Surrogate-model predictions

Formula & Symmetry & Case & Functional & Remark & Result \\
\hline
3C-SiC & F-43m & B on C's site next to Fe on C's site & estimated DFT-HSE06 & shallow levels aren't counted & transition level ε(+1/0) measured from the VBM 1.21 eV \\
monoclinic hafnium(IV) oxide & P2$_{1}$/c, No. 14 & fluorine-phosphorus pair ($\mathrm{F_{i}}$–$\mathrm{P_{Hf}}$) & ML-DFT-HSE06 & shallow levels aren't counted & transition level ε(+1/0) measured from the VBM 0.94 eV \\
α-quartz SiO2 & P3221 & vacancy of O next to interstitial K & surrogate DFT-HSE06 & shallow levels aren't counted & transition level ε(0/-1) measured from the VBM 6.39 eV \\
theta-aluminum(III) oxide & - & cadmium-arsenic pair (CdAl–AsAl) & surrogate DFT-HSE06 & shallow levels aren't counted & transition level ε(+2/+1) measured from the VBM 0.08 eV \\